Ba3Nb2O2(PO4)4 [P-1], N on O's site by ML-r2SCAN with HSE06 band edges (remark: further charges may be stable) => (+1/0) thermodynamic transition level above the valence band edge 1.41 eV
NiB/Si(110) Schottky junction by ML-r2SCAN with HSE06 band edges (remark: this method failed a lab check) => n-type Schottky barrier height 0.55 eV
Be$_5$Zr [P6/mmm, hexagonal] by ML-r2SCAN => heat of formation -0.24 eV atom⁻¹
P-6m2 NbN(10-10) on P42/mnm SnO2(100) by ML-r2SCAN+rVV10 with HSE06 band edges (remark: this method failed a lab check) => n-type Schottky barrier height 0.10 eV
BaN$_2$Si [Pna2$_1$, orthorhombic], silicon on the barium site, at the defect's most favorable μ limit by ML-r2SCAN with HSE06 band edges (remark: further charges may be stable) => E$_{form}$ (E$_F$ at midgap) 3.91 eV
largely disordered LaRu gate electrode on a-Al$_2$O$_3$, interfacial oxygen 4.5 nm⁻² by ML-r2SCAN (remark: a learned potential made the glass; this method failed a lab check) => metal gate effective work function 3.06 eV
Ir$_2$Si/SiGe(110) Schottky junction by ML-r2SCAN with HSE06 band edges (remark: this method failed a lab check) => n-type Schottky barrier height 0.81 eV
Cr$_2$Te$_3$ [P$\bar{3}$1c, trigonal] by ML-r2SCAN => bulk modulus 48.4 GPa
monolayer InSe on Pb(100) by ML-r2SCAN+rVV10 => energy per unit area to separate the interface into unrelaxed slabs 0.30 J/m2
RuTl gate electrode on a-HfO$_2$ by ML-r2SCAN (remark: a learned potential made the glass; this method failed a lab check) => metal gate effective work function 3.99 eV
H$_4$LiN$_2$O$_6$RbS$_2$ [P$\bar{1}$, triclinic] by ML-r2SCAN => static dielectric constant κ 4.94
Pt4Si [I4/m] by ML-r2SCAN => heat of formation -0.39 eV atom⁻¹
(101) GeS$_4$Th surface [I4$_1$/acd, tetragonal] by ML-r2SCAN => surface energy per unit area 0.42 J/m2
Ag$_2$Cu$_3$F$_8$ [C2/m, monoclinic] by ML-r2SCAN => hole effective mass m$_p$* 7.3 m0
P63/mmc K3Sb(10-10) on P-43m Cu3NbS4(110), fit 2 by ML-r2SCAN+rVV10 (remark: this method failed a lab check) => work of separation W$_{sep}$ 0.86 J/m2
Ag$_3$HgP$_3$Se$_{12}$Zn$_2$ [Pna2$_1$, orthorhombic] by ML-r2SCAN => static dielectric constant κ 10.8